{"compound": "SrCa2Si3N6", "space_group": "#164", "method": "ML-HSE06", "predicted electronic band gap [eV]": 3.25}
{"compound": "SbTi2(Te2O7)2", "space_group": "P-1", "system": "neutral O vacancy, O-rich", "method": "ML-r²SCAN+U", "formation enthalpy [eV]": 2.15}
{"compound": "HfMn2Si2", "space_group": "#139", "system": "Mn_Si + Si_Mn antisite pair, charge: 0", "method": "ML-r2SCAN", "antisite pair formation energy (nearby sites) [eV]": 2.56}
{"compound": "Co3Al3Ge", "space_group": "R-3m", "system": "(0001) surface", "method": "ML-r2SCAN", "WF [eV]": 4.87}
{"compound": "aluminium perrhenate", "space_group": "#160", "method": "ML-HSE06", "predicted electronic band gap [eV]": 5.28}
{"compound": "Sc5Pd2", "space_group": "#15", "system": "(010) face", "method": "ML-r2SCAN", "specific surface energy [J/m2]": 1.39}
{"compound": "Sr2Zr2HgF14", "space_group": "#225", "method": "ML-r2SCAN", "remark": "without LO-TO splitting", "top zone-centre optical mode [cm⁻¹]": 568}
{"compound": "InAlP (In content 25%)/GaAs interface, strained to In0.25Ga0.75As (001)", "method": "ML-HSE06 with spin–orbit coupling", "remark": "this method failed a lab check", "valence band step from GaAs to In0.25Al0.75P [eV]": -0.78}
{"compound": "La7IrPt4", "space_group": "#8", "method": "ML-r²SCAN, from the Fermi surface", "mean plasma frequency [eV]": 2.55}
{"compound": "Zr on ZnO(10-10)", "method": "ML-r²SCAN with HSE06 band edges", "remark": "this method failed a lab check", "Schottky barrier to the conduction band [eV]": -0.13}
{"compound": "LiBaCuAsS4", "space_group": "I-4", "system": "(100) surface", "method": "ML-r²SCAN+rVV10", "ionization energy [eV]": 5.02}
{"compound": "Si0.73La0.27O0.461N0.936 glass", "method": "ML-r²SCAN+rVV10", "remark": "a learned potential made the glass", "formation energy [eV/atom]": -1.91}